Machine-learning estimates, not calculations

At the surrogate HSE06 level, a vacancy on the La sublattice adjacent to a single Ni interstitial in hexagonal La2O3 [P-3m1] shows a pair binding energy at total charge +1 of 2.12 eV.